Properties predicted by machine learning for known or invented materials.

According to ML-r²SCAN, Mg3MnGa2Si6As8 (space group P21) has a maximum piezoelectric energy-harvesting figure of merit (FOM) of 0.20 GPa.
At the ML-r²SCAN level, Ba₂Al₃Cu₄Au (space group P6̄m2) shows a density of states at the Fermi level of 0.549 per eV per atom.